Within ML-r2SCAN, MnFe4NiAl4 [R3m] is found to have a compression modulus of 135 GPa. Within ML-r²SCAN+rVV10, Hf3In2Ge12Bi16 [I4mm] is found to have an estimated E_gap of 0.00 eV. Within ML-r2SCAN, BiGeNbO6 (10-10) [P312] is found to have an E_surf of 0.76 J/m^2. silicon zinc oxynitride glass (Si0.88Zn0.12O0.629N0.834) was studied in ML-r²SCAN+rVV10 (remark: a learned potential made the glass), where its Young's modulus of elasticity equals 165 GPa.